Learned estimates of DFT results for materials that may not exist.

| Crystal | Space group | System | Method | Remark | mid-gap defect formation energy in the most favourable chemical-potential limit [eV] |
|---|---|---|---|---|---|
| Ba2Ta2O7 | Cmcm | interstitial H | an ML model of the study of a defect (r2SCAN, against HSE06's band edges, with one trapped carrier's self-interaction removed) | further charges may be stable | -0.34 |